Predictions of a model fitted to DFT for possibly hypothetical materials (not calculations)

We ran ML-r²SCAN on the Ca-Mg-Zn compound Ca3Mg3Zn8 (Immm) and found that its interband imaginary permittivity ε″ at 1.25 eV is 34.1.

When the La-Mg-Pd-Sr compound LaMgPd2Sr4 (Amm2) is calculated with ML-r²SCAN, the reflectance at 650 nm is 61.3 %.

When the Nb-Co-Ni-Mo compound Nb3Co10Ni2Mo (P4/mmm) is calculated with ML-r²SCAN, the elastic stiffness C11 is 332 GPa.

When Sr2Cu2CdF12 (strontium copper cadmium fluoride) (P-1) is calculated with ML-r2SCAN+U and HSE06, the birefringence is 0.104.

We ran ML-r²SCAN on the Ba-Pt-Cd compound Ba2PtCd5 (Cmcm) and found that its reflectance at 550 nm is 61.3 %.

We ran ML-r2SCAN and HSE06 on olivine Mn2GeS4 and found that its electronic polarizability volume is 21.2 Å³ per formula unit.

We ran ML-r2SCAN+rVV10 on tetragonal cadmium silicon arsenide (110) with a monoclinic Ta2Se3(10-1) overlayer and found that its minimum interfacial distance is 2.72 Å.

We ran ML-r²SCAN on SrLa2IrO6 (P21/c) and found that its electron density-of-states effective mass is 8.4 m_e.